Estimates, from a fitted model

Columns: ML-estimated mean atomic volume [Å³]; ML-estimated Debye temperature Θ_D [K]; ML-estimated formation enthalpy per atom [eV atom⁻¹]; ML-estimated Hill shear modulus [gigapascals]; ML-estimated Knoop hardness [GPa]
CeWIO4, 17.85 249 -2.65 29.1 5.1
Si6H6Se, 17.21 301 -0.01 12.5 2.83
LiGePt3, 15.12 226 -0.56 52 4.34
intermetallic LaInAu2, 22.7 160 -0.71 22.5 2.33
intermetallic Be5Bi, 12.21 469 0.08 68 8.3
potassium calcium gallium fluoride (KCaGa2F9), 13.68 357 -3.31 25.5 2.68
barium mercury selenide (Ba2HgSe3), 31.6 176 -1.63 19.3 1.33
nickel selenide (Ni2Se), 13.62 305 -0.25 40.5 2.50
GaTa2YCa2O10, 12.42 437 -3.25 65 8.6
Hg0.3Co0.7C2O2F3, 14.78 220 -1.48 8.5 2.18
orthorhombic cesium lutetium cadmium selenide (CsLuCdSe3) (No. 63), 30.5 158 -1.52 14.9 1.51
intermetallic ErZnAu2, 18.73 178 -0.69 26.0 2.92
rubidium bismuth oxide (RbBiO), 27.9 157 -1.14 13.4 1.64
PF3, 17.53 160 -2.43 3.73 1.02
Zr3Cs2OF12, 15.65 268 -3.83 21.6 3.46
intermetallic Na10YbGa12, 22.3 261 -0.24 18.1 2.41
Na2HgBr2Cl2O12, 15.54 227 -0.49 12.1 1.42
thulium cobalt boride (TmCo3B), 12.10 412 -0.41 88 9.6
gallium calcium fluoride (GaCaF4), 13.62 347 -3.43 23.1 2.66
intermetallic LaSc4Cu, 24.4 245 -0.15 22.3 2.03
vanadium calcium selenide (V2Ca2Se7), 23.4 206 -1.14 16.8 2.18
In3Ca3K3As2P4, 27.0 272 -0.82 23.8 3.20
CsH8C4I4, 19.89 132 -0.16 3.97 0.90
triclinic Cr4CaK2H4O16 (No. 2), 13.99 303 -1.80 13.1 2.23
Rb4H6DyFS6, 21.7 199 -1.19 9.1 0.97
GaNO4, 13.23 309 -0.95 15.3 1.90
Mo5CoNaO2N8H3, 10.49 472 -0.62 69 8.3
EuB3Pd, 12.46 382 -0.54 76 12.2
Cs6Ir3CBrO9, 22.9 171 -1.54 14.0 2.69
cesium cadmium phosphide (Cs4CdP2), 43.4 123 -0.47 6.3 1.05
YBMoSe2O12, 13.74 352 -1.84 26.1 4.60
K3NiF6, 15.78 301 -2.64 16.6 2.47